Machine-learning estimates, not calculations

{"compound": "tetragonal MnPt(110)/cubic Ir₂P(110) stack", "method": "ML-r2SCAN+rVV10", "work of separation [J/m^2]": 3.8}
{"compound": "tetragonal CaMoO₄(001)/cubic Xe(111) stack", "method": "ML-r2SCAN+rVV10", "work of separation [J/m^2]": 0.2}
{"compound": "cubic Cu₂O(110)/orthorhombic RbO(011) stack", "method": "ML-r2SCAN+rVV10", "work of separation [J/m^2]": 1.1}
{"compound": "CuZn(110) coating on In₂O₃(110) (bixbyite type)", "method": "ML-r2SCAN+rVV10", "remark": "this method failed a lab check: a work of adhesion's change between two substrates", "work of separation [J/m^2]": 1.6}
{"compound": "cubic Au(110)/hexagonal Zr(0001) stack", "method": "ML-r2SCAN+rVV10", "work of separation [J/m^2]": 4}
{"compound": "tetragonal Ta₂B(101)/trigonal Co₂AlSi₂(011̄1) stack", "method": "ML-r2SCAN+rVV10", "work of separation [J/m^2]": 4}
{"compound": "hexagonal MnAs(101̄0)/rhombohedral ZnSnF₆(011̄2) stack", "method": "ML-r2SCAN+rVV10", "remark": "this method failed a lab check: work of separation", "work of separation [J/m^2]": 0.6}
{"compound": "cubic ScNiSb(110)/tetragonal RbN₃(001) stack", "method": "ML-r2SCAN+rVV10", "work of separation [J/m^2]": 0.8}
{"compound": "orthorhombic Sc₂Se₃(001)/cubic C(111) stack", "method": "ML-r2SCAN+rVV10", "work of separation [J/m^2]": 1.7}
{"compound": "Pbcn Mo2C(010) on C2/m TaSb2(10-1)", "method": "ML-r2SCAN+rVV10", "work of separation [J/m^2]": 2.3}
{"compound": "Fd-3m LaMg2(110) on F-43m ZnTe(110)", "method": "ML-r2SCAN+rVV10", "remark": "this method failed a lab check: work of separation", "work of separation [J/m^2]": 1.5}
{"compound": "cubic YbIn(110)/tetragonal CaHBr(001) stack", "method": "ML-r2SCAN+rVV10", "remark": "this method failed a lab check: work of separation", "work of separation [J/m^2]": 0.3}
{"compound": "rhombohedral Ge₄As₂Te₇(0001)/orthorhombic Sr₂PdO₃(001) stack", "method": "ML-r2SCAN+rVV10", "work of separation [J/m^2]": 0.4}
{"compound": "orthorhombic NiGe(001)/orthorhombic Co₂Si(100) stack", "method": "ML-r2SCAN+rVV10", "work of separation [J/m^2]": 3.5}
{"compound": "rhombohedral RbLuO₂(0001)/hexagonal ZnO(0001)A stack", "method": "ML-r2SCAN+rVV10", "work of separation [J/m^2]": 0.8}
{"compound": "Zn(0001) on La2SiO5(−101) (X1 oxyorthosilicate structure)", "method": "ML-r2SCAN+rVV10", "remark": "this method failed a lab check: a work of adhesion's change between two substrates", "work of separation [J/m^2]": 0.7}
{"compound": "Fm-3m Pt(100) on Pm-3n V3Si(111)", "method": "ML-r2SCAN+rVV10", "work of separation [J/m^2]": 5.6}
{"compound": "monoclinic CoGe(100)/cubic HoHg(100) stack", "method": "ML-r2SCAN+rVV10", "work of separation [J/m^2]": 3.4}
{"compound": "cubic TaIr₃(110)/tetragonal WSi₂(001) stack", "method": "ML-r2SCAN+rVV10", "work of separation [J/m^2]": 5.2}
{"compound": "cubic VN(100)/orthorhombic BaZnOS(010) stack", "method": "ML-r2SCAN+rVV10", "remark": "this method failed a lab check: work of separation", "work of separation [J/m^2]": 0.5}
{"compound": "trigonal IrGe₄(101̄1)/cubic SrS(100) stack", "method": "ML-r2SCAN+rVV10", "remark": "this method failed a lab check: work of separation", "work of separation [J/m^2]": 0.7}
{"compound": "cubic Rb₂PtCl₆(111)/rhombohedral KErS₂(0001) stack", "method": "ML-r2SCAN+rVV10", "work of separation [J/m^2]": 0.4}
{"compound": "tetragonal TaRu(101)/cubic MgSe₂(100) stack", "method": "ML-r2SCAN+rVV10", "remark": "this method failed a lab check: work of separation", "work of separation [J/m^2]": 2.5}
{"compound": "Im-3m Na(100) on P41212 Ti5Si4(001)", "method": "ML-r2SCAN+rVV10", "work of separation [J/m^2]": 1.2}